Within ML-r²SCAN, NbRu in contact with Al2O3 (remark: a learned potential made the glass; this method failed a lab check) is found to have a WF_eff of 4.08 eV. BiFe2ScO6 (R3) was studied in ML-r²SCAN (remark: without LO-TO splitting), where its ω_max(Γ) equals 646 cm⁻¹.